Estimated by a model fitted to DFT

- Ibam SiSe2(010) on I41/amd HfSiO4(110): surrogate r2SCAN+rVV10 work of separation (WoS) 0.2 J/m^2
- F-43m ScNiSb(110) on F-43m GaSb(110): surrogate r2SCAN+rVV10 work of separation (WoS) 2.1 J/m^2
- YNi2(100) covered by PtSi(100): surrogate r2SCAN+rVV10 work of separation (WoS) 3.9 J/m^2
- CrSBr(001) covered by SrMg2Sb2(10-11): surrogate r2SCAN+rVV10 work of separation (WoS) 0.2 J/m^2
- NbGe2(0001) covered by ScRh3(111): surrogate r2SCAN+rVV10 work of separation (WoS) 4.5 J/m^2
- Pnnm Pd2B(010) on R-3 La4Ti3O12(01-12): surrogate r2SCAN+rVV10 (remark: this method failed a lab check: work of separation) work of separation (WoS) 1.3 J/m^2
- KCl(100) covered by NbB(010): surrogate r2SCAN+rVV10 (remark: this method failed a lab check: work of separation) work of separation (WoS) 0.4 J/m^2
- Lu2Sn2O7(110) covered by tetragonal ZrO2(100): surrogate r2SCAN+rVV10 work of separation (WoS) 2 J/m^2
- I4/m Zr5Te4(110) on Fm-3m MnSe(100): surrogate r2SCAN+rVV10 (remark: this method failed a lab check: work of separation) work of separation (WoS) 0.9 J/m^2
- MoP(10-11) covered by Ni3Si(111): surrogate r2SCAN+rVV10 work of separation (WoS) 4 J/m^2
- Pnma Fe3C(010) on Im-3m Cr(100): surrogate r2SCAN+rVV10 work of separation (WoS) 4 J/m^2
- Fm-3m RbCl(110) on Pnma GeSe(100): surrogate r2SCAN+rVV10 work of separation (WoS) 0.2 J/m^2